According to ML-r2SCAN+rVV10, a neutral S vacancy defect in BaY2S4 (#2) (μ_S at the S-rich limit) has a defect formation energy of 4.7 eV.
According to ML-r2SCAN on a learned potential's paths, Ga vacancy migration in Re6GaAs13 (#160) (ion charge: 2, path: the easiest) has a migration barrier of 2.6 eV.
According to ML-r2SCAN+rVV10 with HSE06 band edges, CuAlSe2 (110) grown on HfO2 (010) [Pbca] has a valence offset (film less substrate) of 3.5 eV.
At the ML-r2SCAN+rVV10 with HSE06 band edges level, the Hf2Si (101)/PbS (100) interface (remark: this method failed a lab check) shows an electron barrier of 0.0 eV.
According to ML-r²SCAN, YIr2/GaSb (100) has an interface energy of 0.5 J/m².
At the ML-r2SCAN+rVV10 level, In4Cu7P12Te4 (#218) shows a predicted band gap of 0.0 eV.
At the ML-r2SCANh level, Ag8SnMg16ZnGa6S32 (P-42m) shows an energy of formation of -1.1 eV/atom.
According to ML-r²SCAN, a neutral Zn vacancy in Zn (Fm-3m) (Zn-rich) has a defect formation energy of 0.2 eV.
According to ML-r2SCAN+rVV10, MnSe (100) on top of TiO2 (101) [I41/amd] (remark: this method failed a lab check) has a work of separation of 0.7 J/m².
According to ML-r2SCAN+rVV10 with HSE06 band edges, the interface between Os (0001) and BeO (10−10) has an electron barrier of 5.6 eV.
At the ML-GGA-PBEsol level, LaRhSn3 (I4mm) shows a bulk modulus of 86 GPa.
According to an ML model of a dielectric-dependent hybrid with spin–orbit coupling, the β-Al0.5In0.25Ga1.25O3/β-(AlxGa1−x)2O3 (x = 0.25) interface on β-Al1.5In0.25Ga0.25O3(−201) (remark: this method failed a lab check) has an electron barrier from the first layer into the second of 0.1 eV.